crystal; method; remark; conduction-band offset ΔE_c (barrier for electrons) [eV]
YPO₄ deposited on InAlAs₂; ML-r2SCAN with hybrid band edges; "a learned potential made the glass; this method failed a lab check"; 2.94
Hf₀.₉Y₀.₁O₁.₉₅ deposited on SiGe; ML-r2SCAN with hybrid band edges; "a learned potential made the glass; this method failed a lab check"; 2.06
amorphous La0.9Al0.1O0.91N0.39 on GaN; ML-r2SCAN with hybrid band edges; "a learned potential made the glass; this method failed a lab check"; 0.73
Zr₀.₆Sc₀.₄O₁.₈ deposited on 4H-SiC; ML-r2SCAN with hybrid band edges; "a learned potential made the glass; this method failed a lab check"; 0.40
Ge₀.₆Mn₀.₄O₀.₉₇N₀.₄₂ deposited on Si; ML-r2SCAN with hybrid band edges; "a learned potential made the glass; this method failed a lab check"; 0.31
amorphous Mg0.5Si0.5O0.91N0.39 on SiGe3; ML-r2SCAN with hybrid band edges; "a learned potential made the glass; this method failed a lab check"; 2.63
Dy₀.₉Hf₀.₁O₁.₅₅ deposited on InAlAs₂; ML-r2SCAN with hybrid band edges; "a learned potential made the glass; this method failed a lab check; 4f levels left out"; 1.61
Hf₀.₆Nb₀.₄O₂.₂ deposited on single-layer MoTe₂; ML-r2SCAN with hybrid band edges; "a learned potential made the glass; this method failed a lab check"; 0.54
LaO₁.₂₉N₀.₁₄ deposited on Ge; ML-r2SCAN with hybrid band edges; "a learned potential made the glass; this method failed a lab check"; 2.09
Si₀.₈Al₀.₂O₁.₆₃N₀.₁₈ deposited on single-layer MoTe₂; ML-r2SCAN with hybrid band edges; "a learned potential made the glass; this method failed a lab check"; 2.17
La₀.₆Al₀.₄O₁.₅ deposited on InAs; ML-r2SCAN with hybrid band edges; "a learned potential made the glass; this method failed a lab check"; 3.53
Lu₀.₉La₀.₁O₀.₉₁N₀.₃₉ deposited on GaN; ML-r2SCAN with hybrid band edges; "a learned potential made the glass; this method failed a lab check"; 0.84